Machine-learning estimates, not calculations

[ML-estimated r2SCAN+rVV10] Cu3Au (111)/Sn-terminated CaSnO3 (010) (orthorhombic perovskite type) interface (remark: this method failed a lab check: a work of adhesion's change between two substrates): work of separation = 1.44 J/m²